Estimates, from a fitted model

Columns: ML-estimated thermal conductivity [W/mK]; ML-estimated fusion temperature [K]; ML-estimated energy of formation [eV per atom]; ML-estimated mean atomic volume [Å³]; ML-estimated Debye temperature θ_D [kelvin]
Ba1.14La0.001F1.86 (barium lanthanum fluoride) = 8.6, 1436, -3.94, 21.2, 250
Sr0.03Ba0.97FeO2 = 2.52, 1756, -2.26, 16.13, 330
Rb3In2I6Cl3 = 0.370, 638, -1.30, 39.8, 110
SmNi2P2 = 23.7, 1922, -1.05, 14.32, 410
Tl3Co2Se4 (thallium cobalt selenide) = 0.82, 937, -0.36, 24.2, 150
PtMgBi = 31.2, 1219, -0.52, 21.9, 210
Ho0.94Dy0.06Sb (holmium dysprosium antimonide) = 10.8, 2387, -1.24, 28.9, 240
Zn4Ge3O10 = 5.4, 1557, -1.92, 12.09, 410
Ca6ScFe3N7 = 3.79, 1622, -1.02, 15.39, 440
LiScMo2O8 = 2.67, 1351, -2.49, 12.32, 390
Ti0.92In0.08O1.926 (titanium indium oxide) = 4.26, 1862, -3.18, 10.93, 650
TlRuO3 (thallium ruthenium oxide) = 2.86, 1230, -1.00, 13.02, 270
SPdGe = 5.7, 1205, -0.53, 17.22, 350
Cu3TaS3.27Se0.73 = 2.73, 1383, -0.69, 20.5, 260
HgPbBr4 (mercury lead bromide) = 0.327, 563, -0.76, 32.0, 110
PbZr6Li2Na2O16 = 2.18, 1794, -3.08, 12.02, 480
La3AlCuSe7 (lanthanum aluminum copper selenide) = 0.82, 1498, -1.74, 25.4, 240
Rb2NbB3O8 = 1.69, 1212, -2.67, 14.17, 360
Co2Zn3C2N6 = 3.66, 1241, -0.10, 12.21, 380
Ga5AgO8 (gallium silver oxide) = 5.6, 1707, -2.02, 11.34, 440
Pm2Se3 (promethium selenide) = 1.39, 1986, -2.13, 25.4, 250
FeLiSeO = 5.5, 1161, -1.32, 16.21, 300
Cs3N (cesium nitride) (Pm-3m, cubic) = 0.82, 565, -0.08, 44.5, 87
intermetallic ErZnBi = 6.4, 1448, -0.59, 24.6, 210